Properties predicted by machine learning

Calculations on Ga2O2(SeO3) [Pbcm] with ML-r2SCAN yield an electron effective mass of 0.67 m0.

Calculations on PtGaS [P2_1, monoclinic] with ML-r2SCAN+rVV10 yield an electron effective mass of 0.72 m0.

Calculations on As2Se2O9 [Cc, monoclinic] with ML-r2SCAN yield an electron effective mass of 1.38 m0.

Calculations on GaSeBr [Pmmn, orthorhombic] with ML-r2SCAN+rVV10 yield an electron effective mass of 0.267 m0.

Calculations on Rb2HgCl2F2 [I4/mmm] with ML-r2SCAN yield an electron effective mass of 0.59 m0.

With ML-r2SCAN, we obtain for NaBa2PuO6 [Fm-3m, cubic] an electron effective mass of 23.7 m0.

With ML-r2SCAN, we obtain for BeSi(AsO4)2 [P-4, tetragonal] an electron effective mass of 0.62 m0.

With ML-r2SCAN+rVV10, we obtain for C16H10Ag3N7Se3 [P1] an electron effective mass of 3.7 m0.

Calculations on K3InBi2 [Ibam, orthorhombic] with ML-r2SCAN+rVV10 yield an electron effective mass of 0.107 m0.

With ML-r2SCAN, we obtain for Ca2SmNbO6 [Fm-3m, cubic] an electron effective mass of 0.87 m0.

With ML-r2SCAN+U, we obtain for Li5CrCl8 [Cmmm, orthorhombic] an electron effective mass of 7.6 m0.

With ML-r2SCAN, we obtain for BiGdO3 [P2/m, monoclinic] an electron effective mass of 0.72 m0.